Estimates, from a fitted model

For each compound: ML-estimated volume per atom [Å³]; ML-estimated Debye temperature [K]; ML-estimated Young's modulus [gigapascals]; ML-estimated formation energy [eV/atom]; ML-estimated temperature of fusion [K]
Al15In6Pd4Au18, 17.66 216 98 -0.43 1079
BaNd2ZnSe5, 26.3 229 72 -1.93 1574
Li3B2P3H2O13, 9.75 563 88 -2.44 962
Dy10MgAl3, 27.4 209 69 -0.27 1203
SbH12N5S2I3, 15.22 184 15.1 -0.18 477
Ba2NbGaO6, 13.11 460 220 -3.02 2057
AgSc2OsO6, 11.72 424 156 -2.36 1724
TlSnTe2, 32.9 139 36.0 -0.30 858